Estimated by a model fitted to DFT

| crystal | space group | system | functional | remark | result |
|---|---|---|---|---|---|
| α-quartz SiO2 | P3221 | Cu on Si's site next to interstitial K | ML-estimated HSE06 | shallow levels aren't counted | transition level above valence band (+1/0) 0.63 eV |
| wurtzite GaN | P63mc | As on N's site next to Zr on Ga's site | ML-predicted HSE06 | shallow levels aren't counted | transition level above valence band (+2/+1) 0.03 eV |
| α-quartz GeO2 | P3121 | P on Ge's site next to interstitial Ni | ML-predicted HSE06 | shallow levels aren't counted | transition level above valence band (+1/-1) 4.86 eV |
| monoclinic zirconium(IV) oxide | - | As-Sr pair (As(O)–Sr(Zr)) | surrogate HSE06 | shallow levels aren't counted | transition level above valence band (+3/+1) 2.28 eV |
| bixbyite diindium trioxide | - | Ca-Ge pair (Ca(In)–Ge(In)) | ML-HSE06 | shallow levels aren't counted | transition level above valence band (+1/0) 0.47 eV |
| A-type lanthanum sesquioxide | - | C-Li pair (C(La)–Li(i)) | ML-estimated HSE06 | shallow levels aren't counted | transition level above valence band (-3/-4) 4.11 eV |
| aluminium nitride (AlN) | - | Mg-P pair (Mg(Al)–P(Al)) | ML-predicted HSE06 | shallow levels aren't counted | transition level above valence band (+1/-1) 4.4 eV |
| h-boron nitride | P6_3/mmc, no. 194 | Se-Co pair (Se(N)–Co(i)) | ML-HSE06 | shallow levels aren't counted | transition level above valence band (+2/+1) 2.79 eV |
| hafnium(IV) silicate (HfSiO4) | I4_1/amd, no. 141 | vacancy-C pair (V(O)–C(i)) | ML-estimated HSE06 | shallow levels aren't counted | transition level above valence band (-1/-2) 5.25 eV |
| elemental silicon (Si) | - | P-Si pair (P(Si)–Si(i)) | ML-predicted HSE06 | shallow levels aren't counted | transition level above valence band (+1/0) 0.44 eV |
| tetragonal strontium titanium trioxide | - | As-Zr pair (As(Ti)–Zr(Ti)) | ML-estimated HSE06 | shallow levels aren't counted | transition level above valence band (+1/-1) 2.96 eV |
| wurtzite ZnO | P63mc | Ge on Zn's site next to interstitial Cr | ML-predicted HSE06 | shallow levels aren't counted | transition level above valence band (+2/+1) 2.11 eV |